Q: What does ML-r2SCAN+rVV10 with HSE06 band edges give for the PtS₂(0001) (P3̄m1)/SrHfO₃(010) (Pnma) heterojunction?
A: The E_v(film) - E_v(substrate) is 0.77 eV.

Task: estimate the ML-r2SCAN+rVV10 with HSE06 band edges result for the TiO₂(101) (I4₁/amd)/K₃As(0001) (P6₃/mmc) heterojunction.
Answer: E_v(film) - E_v(substrate) -3.23 eV

Q: What does ML-r2SCAN+rVV10 with HSE06 band edges give for the TiP₂S₆(110) (Fdd2)/ZnAs(001) (Pbca) heterojunction?
A: The E_v(film) - E_v(substrate) is -1.76 eV.

Q: What does ML-r2SCAN+rVV10 with HSE06 band edges give for the CaP(101̄0) (P6̄2m)/MoS₂(0001) (R3m) heterojunction?
A: The E_v(film) - E_v(substrate) is 0.71 eV.

Q: What does ML-r2SCAN+rVV10 with HSE06 band edges give for the FeSi(100) (P2₁3)/GeO₂(101̄1) (P3₁21) heterojunction?
A: The E_v(film) - E_v(substrate) is 3.56 eV.

Task: estimate the ML-r2SCAN+rVV10 with HSE06 band edges result for the KMgF₃(100) (Pm3̄m)/Sr₃GeO(010) (Pnma) heterojunction.
Answer: E_v(film) - E_v(substrate) -7.25 eV

Task: estimate the ML-r2SCAN+rVV10 with HSE06 band edges result for the Bi₂Al₄O₉(010) (Pbam)/Ba₂ZnAs₂(010) (Ibam) heterojunction.
Answer: E_v(film) - E_v(substrate) -3.06 eV

Q: What does ML-r2SCAN+rVV10 with HSE06 band edges give for the AlN(112̄0) (P6₃mc)/AlN(101̄0) (P6₃mc) heterojunction?
A: The E_v(film) - E_v(substrate) is 0.14 eV.

Task: estimate the ML-r2SCAN+rVV10 with HSE06 band edges result for the ZnGa₂S₄(100) (I4̄)/Ca₄As₂O(101) (I4/mmm) heterojunction.
Answer: E_v(film) - E_v(substrate) -2.25 eV

Task: estimate the ML-r2SCAN+rVV10 with HSE06 band edges result for the Sb₂Te₂Se(0001) (R3̄m)/MgB₄(001) (Pnma) heterojunction, lattice match 3.
Answer: E_v(film) - E_v(substrate) -0.47 eV

Q: What does ML-r2SCAN+rVV10 with HSE06 band edges give for the BaTe₃(100) (P4̄2₁m)/ZnSnAs₂(110) (I4̄2d) heterojunction?
A: The E_v(film) - E_v(substrate) is -0.55 eV.

Q: What does ML-r2SCAN+rVV10 with HSE06 band edges give for the SrTa₂O₆(100) (Pnma)/ZrS₃(001) (P2₁/m) heterojunction?
A: The E_v(film) - E_v(substrate) is -1.20 eV.

Task: estimate the ML-r2SCAN+rVV10 with HSE06 band edges result for the HfSe₃(001) (P2₁/m)/InP(111)A (F4̄3m) heterojunction, lattice match 2.
Answer: E_v(film) - E_v(substrate) -0.31 eV

Q: What does ML-r2SCAN+rVV10 with HSE06 band edges give for the BaSiO₃(001) (P2₁2₁2₁)/Dy₂O₃(110) (Ia3̄) heterojunction (remark: 4f levels left out)?
A: The E_v(film) - E_v(substrate) is -0.79 eV.

Q: What does ML-r2SCAN+rVV10 with HSE06 band edges give for Pnma LaLuO3(001) on Imma NiFe2O4(100) [spinel (110)]?
A: The E_v(film) - E_v(substrate) is -1.15 eV.

Q: What does ML-r2SCAN+rVV10 with HSE06 band edges give for the HfS₂(0001) (P3̄m1)/Sr₃SiO₅(100) (P4/ncc) heterojunction?
A: The E_v(film) - E_v(substrate) is -0.75 eV.

Task: estimate the ML-r2SCAN+rVV10 with HSE06 band edges result for the GeTe(112̄0) (R3m)/GaF₃(011̄2) (R3̄c) heterojunction.
Answer: E_v(film) - E_v(substrate) 6.76 eV

Task: estimate the ML-r2SCAN+rVV10 with HSE06 band edges result for Fm-3m CaO(100) on P63mc GaN(10-10).
Answer: E_v(film) - E_v(substrate) -0.84 eV

Q: What does ML-r2SCAN+rVV10 with HSE06 band edges give for the KTaO₃(110) (Pm3̄m)/GeO₂(100) (P4₂/mnm) heterojunction?
A: The E_v(film) - E_v(substrate) is 0.03 eV.

Task: estimate the ML-r2SCAN+rVV10 with HSE06 band edges result for the CaI₂(0001) (P3̄m1)/CaSc₂O₄(100) (Pnma) heterojunction.
Answer: E_v(film) - E_v(substrate) -1.32 eV

Q: What does ML-r2SCAN+rVV10 with HSE06 band edges give for the Sr₂Nb₂O₇(010) (Cmc2₁)/BaF₂(111) (Fm3̄m) heterojunction?
A: The E_v(film) - E_v(substrate) is 1.85 eV.

Q: What does ML-r2SCAN+rVV10 with HSE06 band edges give for the BaF₂(111) (Fm3̄m)/YCuO₂(101̄0) (P6₃/mmc) heterojunction?
A: The E_v(film) - E_v(substrate) is -4.29 eV.

Q: What does ML-r2SCAN+rVV10 with HSE06 band edges give for the MgPSe₃(0001) (R3̄)/AgAlSe₂(110) (I4̄2d) heterojunction?
A: The E_v(film) - E_v(substrate) is -0.28 eV.

Q: What does ML-r2SCAN+rVV10 with HSE06 band edges give for I41/a ZrGeO4(001) on P21/c La2SiO5(010)?
A: The E_v(film) - E_v(substrate) is -0.88 eV.

Task: estimate the ML-r2SCAN+rVV10 with HSE06 band edges result for the InGaO₃(112̄0) (P6₃/mmc)/PtGeSe(010) (Pca2₁) heterojunction.
Answer: E_v(film) - E_v(substrate) -1.45 eV

Task: estimate the ML-r2SCAN+rVV10 with HSE06 band edges result for the InGaSb₂(100) (P4̄m2) [zincblende (110)]/Si(100) (Fd3̄m) heterojunction, lattice match 2.
Answer: E_v(film) - E_v(substrate) 0.35 eV

Task: estimate the ML-r2SCAN+rVV10 with HSE06 band edges result for the Ca₂Si(100) (Pnma)/InGaAs₂(100) (P4̄m2) [zincblende (110)] heterojunction.
Answer: E_v(film) - E_v(substrate) 0.22 eV

Task: estimate the ML-r2SCAN+rVV10 with HSE06 band edges result for P-3m1 Nd2O2Se(0001) on Pnma YCrO3(110) (remark: 4f levels left out).
Answer: E_v(film) - E_v(substrate) 1.22 eV

Task: estimate the ML-r2SCAN+rVV10 with HSE06 band edges result for C2/m AlNbO4(20-1) on P-3m1 SrMg2N2(0001).
Answer: E_v(film) - E_v(substrate) -2.67 eV

Q: What does ML-r2SCAN+rVV10 with HSE06 band edges give for the InP(100) (F4̄3m)/MgTa₂O₆(100) (P4₂/mnm) heterojunction?
A: The E_v(film) - E_v(substrate) is 3.24 eV.

Q: What does ML-r2SCAN+rVV10 with HSE06 band edges give for Pa-3 RuS2(100) on Fm-3m CaF2(110)?
A: The E_v(film) - E_v(substrate) is 3.33 eV.

Q: What does ML-r2SCAN+rVV10 with HSE06 band edges give for the CuAlTe₂(001) (I4̄2d)/InSe(0001) (P6₃/mmc) heterojunction?
A: The E_v(film) - E_v(substrate) is -0.35 eV.